Estimates, from a fitted model

Columns: ML-estimated highest Γ-point phonon frequency [cm-1]; ML-estimated Young's modulus [GPa]; ML-estimated thermal conductivity k [W/(cm K)]; ML-estimated melting point [K]; ML-estimated linear coefficient of thermal expansion [10⁻⁶/K]
holmium tantalum niobium oxide HoTa<sub>0.06</sub>Nb<sub>0.94</sub>O<sub>4</sub> is 821 174 0.0261 2088 8.4
Ba<sub>2</sub>Si<sub>3</sub>Pd is 449 78 0.0339 1484 12.7
Ba2B0.52Ni0.48Te0.91O6 is 1020 105 0.0185 1730 13.4
Rb2HfSi3O9 is 1084 113 0.0210 1696 10.1
CdH2C is 2727 28.2 0.0315 494 23.1
cesium scandium oxide CsScO<sub>2</sub> is 636 90 0.0236 1840 13.3
Hg-Bi compound HgBi is 88.5 29.0 0.126 422 22.9
BaLa<sub>2</sub>S<sub>0.5</sub>Te<sub>4.5</sub>O<sub>14</sub> is 878 62 0.0104 1230 15.7
AgGd(SiO3)2 is 1062 105 0.0154 1454 8.4
RbCrSeO<sub>4</sub>F is 895 66 0.0162 1212 19.3
trigonal calcium niobium zinc oxide Ca<sub>3</sub>Nb<sub>2</sub>ZnO<sub>9</sub> (P-3m1) is 818 171 0.0189 1913 10.7
Gd<sub>9</sub>Sb<sub>2</sub>Rh<sub>3</sub>O<sub>21</sub> is 692 152 0.0147 1935 9.9
rubidium manganese oxide Rb<sub>2</sub>MnO<sub>4</sub> is 867 27.2 0.0134 939 29.7
BeB<sub>2</sub>S<sub>4</sub> is 843 108 0.130 1241 9.1
K2AgAl0.99Cr0.01F6 is 611 61 0.0157 1064 20.2
cubic K-Rb-Bi compound K<sub>0.95</sub>Rb<sub>0.05</sub>Bi<sub>2</sub> (Fd-3m) is 118 25.9 0.180 834 27.0
gallium vanadium oxide GaVO<sub>4</sub> is 990 144 0.0386 1305 7.5
Cs3Nd2VNb2S12 is 481 33.7 0.0064 1284 20.1
Co<sub>1.94</sub>Sc<sub>1.06</sub>SbS<sub>6</sub> is 379 73 0.0213 1239 12.5
titanium oxide Ti<sub>2</sub>O is 499 270 0.276 2332 9.6
SrPt4As12 is 262 110 0.0311 1282 10.3
BaTiGe<sub>3</sub>S<sub>9</sub> is 474 48.4 0.0077 1162 9.5
lanthanum iron telluride La<sub>1.6</sub>Fe<sub>0.4</sub>Te<sub>3</sub> is 180 60 0.0080 1539 14.1
I<sub>0.95</sub>Br<sub>0.05</sub> is 203 12.8 0.0061 375 58.7
manganese copper bromide Mn<sub>0.02</sub>Cu<sub>0.98</sub>Br is 152 30.0 0.0111 766 14.8
terbium cobalt sulfide Tb<sub>2</sub>CoS<sub>4</sub> is 354 97 0.0156 1713 12.6
GdCl is 177 48.4 0.0214 1390 20.1
strontium yttrium iron oxide Sr<sub>2</sub>YFeO<sub>5</sub> is 683 144 0.0402 1994 10.8
rhombohedral AsNiO<sub>3</sub> (R-3) is 810 141 0.058 1398 10.3
SrLaInO4 is 621 145 0.0230 2058 10.7
calcium zinc cobalt sulfide CaZnCoS<sub>3</sub> is 381 70 0.0181 1402 12.0
BaBi2NiO5 (Immm) is 687 98 0.0143 1471 13.8